Values estimated by a neural network.

Q: What does ML-HSE06 with spin–orbit coupling give for the In0.3125Al0.125Ga0.5625P0.6875Sb0.3125–GaAs heterointerface (substrate: GaAs(001)) (remark: this method failed a lab check)?
A: The conduction band offset (GaAs relative to In0.3125Al0.125Ga0.5625P0.6875Sb0.3125) is -0.30 eV.

Task: estimate the ML-HSE06 with spin–orbit coupling result for Hg0.0625Mg0.9375Te/Zn0.1875Cd0.0625Mg0.75Te on MgTe(001) (remark: this method failed a lab check).
Answer: conduction band offset (Zn0.1875Cd0.0625Mg0.75Te relative to Hg0.0625Mg0.9375Te) -0.02 eV

Q: What does ML-HSE06 with spin–orbit coupling give for the Zn0.25Cd0.75S0.5Te0.5–Al0.25Ga0.75Sb heterointerface (substrate: GaSb(001)) (remark: this method failed a lab check)?
A: The conduction band offset (Al0.25Ga0.75Sb relative to Zn0.25Cd0.75S0.5Te0.5) is 0.49 eV.

Q: What does ML-HSE06 with spin–orbit coupling give for the In0.375Ga0.625As0.8125Sb0.1875–AlAs heterointerface (substrate: GaAs(001)) (remark: this method failed a lab check)?
A: The conduction band offset (AlAs relative to In0.375Ga0.625As0.8125Sb0.1875) is 0.38 eV.

Q: What does ML-HSE06 with spin–orbit coupling give for the Si–GaAs heterointerface (substrate: Ge(110)) (remark: this method failed a lab check)?
A: The conduction band offset (GaAs relative to Si) is 0.39 eV.

Task: estimate the ML-HSE06 with spin–orbit coupling result for the In0.1875Al0.8125P–In0.125Al0.0625Ga0.8125As0.75P0.25 heterointerface (substrate: GaAs(110)) (remark: this method failed a lab check).
Answer: conduction band offset (In0.125Al0.0625Ga0.8125As0.75P0.25 relative to In0.1875Al0.8125P) 0.08 eV

Task: estimate the ML-HSE06 with spin–orbit coupling result for GaAs0.8125P0.1875/GaAs0.4375P0.5625 on GaAs(001) (remark: this method failed a lab check).
Answer: conduction band offset (GaAs0.4375P0.5625 relative to GaAs0.8125P0.1875) 0.15 eV

Task: estimate the ML-HSE06 with spin–orbit coupling result for the Zn0.1875Cd0.3125Mg0.5S–MgS0.8125Se0.1875 heterointerface (substrate: GaAs(001)) (remark: this method failed a lab check).
Answer: conduction band offset (MgS0.8125Se0.1875 relative to Zn0.1875Cd0.3125Mg0.5S) 0.59 eV

Task: estimate the ML-HSE06 with spin–orbit coupling result for the In0.625Al0.375As–In0.75Ga0.25As0.8125P0.1875 heterointerface (substrate: GaAs(001)) (remark: this method failed a lab check).
Answer: conduction band offset (In0.75Ga0.25As0.8125P0.1875 relative to In0.625Al0.375As) -0.39 eV

Q: What does ML-HSE06 with spin–orbit coupling give for the GaSb–Hg0.0625Zn0.9375S0.125Te0.875 heterointerface (substrate: GaAs0.25Sb0.75(001)) (remark: this method failed a lab check)?
A: The conduction band offset (Hg0.0625Zn0.9375S0.125Te0.875 relative to GaSb) is 0.22 eV.

Q: What does ML-HSE06 with spin–orbit coupling give for the In0.875Ga0.125As–Al0.125Ga0.875As0.1875Sb0.8125 heterointerface (substrate: InP(110)) (remark: this method failed a lab check)?
A: The conduction band offset (Al0.125Ga0.875As0.1875Sb0.8125 relative to In0.875Ga0.125As) is 0.83 eV.

Task: estimate the ML-HSE06 with spin–orbit coupling result for the GaSb–AlP heterointerface (substrate: InP(001)) (remark: this method failed a lab check).
Answer: conduction band offset (AlP relative to GaSb) -0.61 eV

Q: What does ML-HSE06 with spin–orbit coupling give for Ge/Si0.65625Ge0.34375 on Si0.65625Ge0.34375(001) (remark: this method failed a lab check)?
A: The conduction band offset (Si0.65625Ge0.34375 relative to Ge) is -0.31 eV.

Task: estimate the ML-HSE06 with spin–orbit coupling result for the In0.25Al0.1875Ga0.5625As–Al0.3125Ga0.6875As heterointerface (substrate: AlP(001)) (remark: this method failed a lab check).
Answer: conduction band offset (Al0.3125Ga0.6875As relative to In0.25Al0.1875Ga0.5625As) 0.17 eV

Q: What does ML-HSE06 with spin–orbit coupling give for the In0.25Ga0.75N–In0.0625Al0.375Ga0.5625N heterointerface (substrate: InN(0001)) (remark: this method failed a lab check)?
A: The conduction band offset (In0.0625Al0.375Ga0.5625N relative to In0.25Ga0.75N) is 0.63 eV.

Q: What does ML-HSE06 with spin–orbit coupling give for the InAs0.875Sb0.125–In0.75Al0.25Sb heterointerface (substrate: GaSb(001)) (remark: this method failed a lab check)?
A: The conduction band offset (In0.75Al0.25Sb relative to InAs0.875Sb0.125) is 1.05 eV.